formula	symmetry	case	functional	ΔH_sol (elemental solute reference) [eV]
tetragonal Sn	I41/amd, No. 141	dilute solid solution of gallium	ML-DFT-r2SCAN	0.26